According to ML-r2SCAN+rVV10, stannite-type Cu$_2$CdSnTe$_4$(101) covered by rhombohedral KHoS$_2$(0001) has a shortest nearest-neighbor distance across the interface of 3.34 Å.